Estimated by a model fitted to DFT

Within ML-HSE06, B on Hf's site next to Sn on Hf's site in monoclinic HfO2 (space group P21/c) is found to have a pairing energy (B_Hf^+1 + Sn_Hf^0 ⇌ (B_Hf-Sn_Hf)^+1, energy released on pairing) of 0.35 eV.
The P–Sb complex (P_Si–Sb_C) in 4H-silicon carbide was studied in estimated HSE06, where its pairing energy (P_Si^+1 + Sb_C^+1 + 2 e⁻ ⇌ (P_Si-Sb_C)^0, energy released on pairing) equals 0.73 eV.
Within estimated HSE06, the K–C complex (K_Ga–C_i) in GaN (gallium nitride) is found to have a pairing energy (K_Ga^-2 + C_i^+1 ⇌ (K_Ga-C_i)^-1, energy released on pairing) of 1.8 eV.
Within estimated HSE06, the Cl–Ni complex (Cl_O–Ni_i) in α-alumina is found to have a pairing energy (Cl_O^+1 + Ni_i^+2 ⇌ (Cl_O-Ni_i)^+3, energy released on pairing) of -0.57 eV.